Crystal & Space group & System & Theory & Remark & Result \\
\hline
In$_{2}$H$_{20}$Ir$_{3}$Pd$_{20}$ & P4/nmm, No. 129 & - & ML-DFT (PBEsol) & - & modulus of rigidity (G) 51 GPa \\
Ba$_{4}$Ge$_{11}$CoO$_{16}$ & P1, No. 1 & (01$\bar{1}$) face & ML-DFT (r2SCAN) & - & specific surface energy 0.42 J m-2 \\
SrPdTeO6 & P312 & - & ML-DFT (r2SCAN) & without LO-TO splitting & maximum zone-center phonon frequency (no LO-TO splitting) 669 cm-1 \\
Y$_{2}$Au–InAlAs$_{2}$(110) interface & - & - & ML-DFT (r2SCAN) & - & interface energy per unit area -1.19 J m-2 \\
gallium(III) antimonide & P6$_{3}$mc, No. 186 & $\mathrm{N_{Sb}}$ center & ML-hybrid DFT (HSE06) & further charges may be stable & charge-state transition level (0/-1) referenced to the VBM 0.71 eV \\
Mg$_{4}$AlInP$_{2}$N$_{8}$ & Pmn2$_{1}$, No. 31 & - & ML-hybrid DFT (HSE06) & - & ion-clamped dielectric constant 4.20 \\
Hf$_{3}$Tc$_{4}$Zn & P4/mmm, No. 123 & (110) face & ML-DFT (r2SCAN) & - & specific surface energy 2.39 J m-2 \\
(H3O)Zn(HCl)BrClF & C2/m & - & ML-r2SCAN+rVV10 & - & B$_{0}$ 16.9 GPa \\
LaScBeGa$_{4}$O$_{10}$ & P2/m, No. 10 & - & ML-DFT (r2SCAN) & - & effective mass (holes) 3.8 m_0 \\
BaV$_{2}$Co$_{2}$Cu$_{5}$O$_{12}$ & P2$_{1}$/c, No. 14 & - & ML-r2SCAN+U & - & effective mass (holes) 10.3 m_0 \\
amorphous Te$_{58}$Si$_{42}$ & - & - & ML-DFT (r2SCAN) & a learned potential made the glass & static dielectric constant ε$_{0}$ 10.9 \\
amorphous Ge42Si17S31Se10 & - & - & ML-r2SCAN+rVV10 & a learned potential made the glass & Young modulus 39.9 GPa \\
Zr$_{3}$VRu$_{4}$ & P4/mmm, No. 123 & - & ML-DFT (r2SCAN) & - & predicted energy band gap 0.00 eV \\
scandium orthovanadate & Cmcm, No. 63 & $\mathrm{Zr_{Sc}}$ center & ML-hybrid DFT (HSE06) & further charges may be stable & charge-state transition level (+1/0) referenced to the VBM 3.69 eV \\
amorphous SnO$_{2}$-WO$_{3}$-GeO$_{2}$ (molar ratio 53:36:11) & - & - & ML-DFT (r2SCAN) & a learned potential made the glass & static dielectric constant ε$_{0}$ 11.9 \\
Ga8Ge & Fmmm & Ge migration by the interstitial mechanism, path: the easiest & ML-r2SCAN on a learned potential's paths & - & activation energy for migration 0.15 eV \\
film of face-centered cubic Ag(111) on KTmS$_{2}$(10$\bar{1}$4) [R$\bar{3}$m] & - & - & ML-r2SCAN+rVV10 with HSE06 band edges & this method failed a lab check; 4f levels left out & n-type Schottky barrier 0.92 eV \\
1L MoSe$_{2}$ covered by amorphous Sc$_{0.8}$Ta$_{0.2}$O$_{1.24}$N$_{0.31}$ & - & - & ML-r2SCAN with hybrid band edges & a learned potential made the glass; this method failed a lab check & conduction band offset (CBO, barrier for electrons) 1.79 eV \\
CsAgSe$_{6}$ & P$\bar{1}$, No. 2 & - & ML-r2SCAN+rVV10 & - & predicted energy band gap 0.74 eV \\
In$_{3}$AsSe$_{3}$S$_{3}$ & P$\bar{4}$3m, No. 215 & - & ML-DFT (r2SCAN) & - & static relative permittivity 13.0 \\
Ge$_{8}$Te$_{7}$S & P$\bar{1}$, No. 2 & - & ML-r2SCAN+D4 & - & average LTC at 300 K excluding isotope scattering, from r2SCAN Boltzmann transport calculations 2.32 W/(m K) \\
amorphous Zr52La26Ge22 oxide & - & - & ML-r2SCAN with HSE06's shift & a learned potential made the glass; this method failed a lab check & predicted optical band gap E$_{g}$ from the Tauc plot 5.28 eV \\
molybdenum & Im$\bar{3}$m, No. 229 & Ag in dilute solid solution & ML-DFT (r2SCAN) & - & E$_{sol}$ relative to the pure solute element 1.98 eV \\
Mg$_{3}$Zn$_{3}$Si$_{6}$As$_{4}$P$_{8}$ & Pc, No. 7 & - & ML-r2SCAN+rVV10 & - & predicted energy band gap 1.49 eV \\
Ba$_{10}$SiAs$_{4}$H$_{12}$C$_{8}$O$_{12}$ & Cc, No. 9 & - & ML-DFT (r2SCAN) & - & static relative permittivity 12.0 \\
amorphous S$_{72}$Ge$_{28}$ & - & - & ML-r2SCAN+D3 & a learned potential made the glass & energy of formation -0.22 eV/atom \\
Ca$_{7}$(CN$_{2}$)$_{6}$(OH)F & Imm2, No. 44 & - & ML-DFT (r2SCAN) & - & optical dielectric constant calculated with r2SCAN 3.31 \\
SnZn & Pmmm & - & ML-DFT (r2SCAN) & - & plasma energy 8.96 eV \\
interface of In$_{0.125}$Ga$_{0.875}$As$_{0.9375}$P$_{0.0625}$ with In$_{0.3125}$Al$_{0.125}$Ga$_{0.5625}$P, (001) orientation, at the in-plane lattice constant of InP & - & - & ML-HSE06+SOC & this method failed a lab check & valence band offset of In$_{0.125}$Ga$_{0.875}$As$_{0.9375}$P$_{0.0625}$ with respect to In$_{0.3125}$Al$_{0.125}$Ga$_{0.5625}$P 0.35 eV \\
calcium silicon nitride & Pbca, No. 61 & $\mathrm{C_{N}}$ center & ML-hybrid DFT (HSE06) & further charges may be stable & charge-state transition level (+1/0) referenced to the VBM 0.92 eV \\
Al2SiC2 & P63cm & - & ML-DFT (r2SCAN) & - & modulus of rigidity (G) 121 GPa \\
amorphous Ti71Ge29 oxide & - & - & ML-r2SCAN+rVV10 & a learned potential made the glass & mass density 3.94 g/cm3 \\